These calculated values have been blurred a little, so none is exact.

Approximate DFT (r2SCAN) puts the transition level above valence band (-2/-3) for Al on Si's site next to Ti on Hf's site in HfSiO4 (I41/amd) at 5.93 eV.
Evaluating the transition level above valence band (-1/-2) for a complex of substitutional Be on the Ga site and a Ga monovacancy (BeGa–VGa) in CuAu-I ordered In0.5Ga0.5As (P-4m2, tetragonal, long-range-ordered alloy) (remark: Be_Ga–v_Ga(-1) can rearrange into a lower defect; Be_Ga–v_Ga can rearrange into a lower defect) with approximate hybrid DFT (HSE06) gives about 0.81 eV.
Based on approximate r2SCAN with HSE06 band edges, the hole barrier for crystalline TiW on an a-ZrO2 substrate, with 7 O/nm² at the interface (remark: a learned potential made the glass; doubtful) is estimated at about 3.56 eV.
Density functional theory with approximate hybrid DFT (HSE06) puts the transition level above valence band (-1/-2) for a complex of substitutional Mg on the Ga site and a P monovacancy (MgGa–VP) in zinc-blende GaP (F-43m, cubic) at about 1.34 eV.
For the binding energy (positive if they attract) (between neutral defects) for a complex of antisite As on the Ga sublattice and substitutional Si on the Ga site (AsGa–SiGa) in zinc-blende GaAs (F-43m, cubic), the approximate hybrid DFT (HSE06) value is -0.39 eV.
For a system consisting of a complex of substitutional F on the O site and H at an interstitial site (F(O)–H(i)) in cubic Sc2O3, the approximate PBE0 transition level above valence band (-1/-2) is 6.2 eV.
What does approximate r2SCAN+rVV10 with HSE06 band edges give for the conduction offset (film less substrate) of a tetragonal PbTiO3(100)/cubic ZnSe(110) junction? about 0.1 eV.
System: Se substituting for As or P at the In0.5Ga0.5As/InP(001) interface (1.43×10¹⁴ atoms/cm²); functional: approximate hybrid DFT (HSE06); segregation energy (from the interior of In0.5Ga0.5As): 0.00 eV.
The value we adopt for the approximate r2SCAN+rVV10 unrelaxed work of separation of the 1L-MoSi2N4/Bi(01-12) interface is about 0.7 J/m².
For S on O's site next to a vacancy of O in monoclinic HfO2 (P21/c) (remark: S_O–v_O(+8) is lower with its parts further apart; S_O–v_O(+8) has rearranged away from the named sites; S_O–v_O(+8) may not be converged; the host may rearrange around S_O–v_O(+8); a level of S_O–v_O may be missing), we find the approximate hybrid DFT (HSE06) metastable transition level below conduction band (+8/+7) to be 4.99 eV.
Approximate DFT (r2SCAN) predicts the valence band offset (GaAs less Ge) for the GaAs-on-Ge(110) heterojunction to be about -0.50 eV.
The predicted migration barrier (in all three dimensions) for Pd hopping between interstitial positions in rock-salt MgO (Fm-3m, cubic, q=0), using approximate DFT (r2SCAN), is about 0.3 eV.
